Estimates, from a fitted model

Columns: ML-estimated band gap [eV]; ML-estimated thermal expansion coefficient [10⁻⁶/K]; ML-estimated modulus of compression [GPa]; ML-estimated static dielectric constant
Sn<sub>0.79</sub>Ca<sub>0.21</sub>S, 1.2, 16.3, 44, 40.8
Sb2ScSr2, 0.72, 15.0, 45, 16.2
Ag<sub>0.95</sub>H<sub>0.05</sub>GaO<sub>2</sub>, 2.6, 8.1, 160, 11.0
AgBr<sub>6</sub>InRb<sub>2</sub>, 2.4, 26.4, 24, 9.3
CeH3Ge3O6, 3.0, 13.3, 35, 11.7
Sb2RhO4, 1.7, 9.5, 50, 10.9
As<sub>0.16</sub>P<sub>1.84</sub>Ru, 0.9, 7.0, 190, 26.5
InKTe<sub>3</sub>Zn, 1.7, 22.6, 19, 10.9
In<sub>1.72</sub>As<sub>0.065</sub>Ge<sub>0.195</sub>S<sub>3</sub>, 2.3, 12.5, 45, 15.4
NaS<sub>4</sub>VZn, 1.7, 19.0, 25, 8.9
Nd2Ti2Mn2O9, 2.1, 8.9, 150, 27.0
GeN<sub>3</sub>Pr<sub>3</sub>Se<sub>2</sub>, 2.0, 9.4, 90, 19.1
Cs<sub>3</sub>Sb<sub>1.36</sub>Bi<sub>0.64</sub>Cl<sub>9</sub>, 2.8, 33.7, 15, 12.0
Ag<sub>2</sub>O<sub>2</sub>Pt, 0.43, 10.2, 110, 19.5
Eu0.1Sr2.9Al2O6, 5.5, 11.6, 120, 12.4
Cu<sub>2</sub>Fe<sub>0.15</sub>Mn<sub>0.85</sub>GeS<sub>4</sub>, 2.1, 8.0, 79, 10.2